Surrogate-model predictions

Crystal	Theory	Remark	Work of separation [J/m²]
P-62m Pd2Si(11-21) on Fm-3m Xe(110)	surrogate r2SCAN+rVV10	this method failed a lab check: work of separation	0.27
ditantalum silicide (101)/magnesium(0001)	surrogate r2SCAN+rVV10	-	2.37
copper(100)/barium hexafluorostannate (011̄2)	surrogate r2SCAN+rVV10	this method failed a lab check: work of separation	0.48
V₂GaC(101̄0)/lead sulfide (110)	surrogate r2SCAN+rVV10	this method failed a lab check: work of separation	1.14
F-43m BP(100) on Fm-3m BaF2(110)	surrogate r2SCAN+rVV10	-	1.08
hexagonal cobalt(0001)/niobium monoxide (100)	surrogate r2SCAN+rVV10	-	4.46
Pm-3m YZn(111) on I-42d SiO2(101)	surrogate r2SCAN+rVV10	this method failed a lab check: work of separation	2.88
titanium disilicide (021) (Cmcm)/rhombohedral lanthanum aluminate (101̄4)	surrogate r2SCAN+rVV10	this method failed a lab check: work of separation	1.38